| Formula | Symmetry | Method | Absorptive part of the interband relative permittivity at 1 eV |
|---|---|---|---|
| orthorhombic Yb2ReBe6 | Pbam | ML-r2SCAN | 37.2 |
| orthorhombic CaRuFe | Imma | ML-r2SCAN | 39.9 |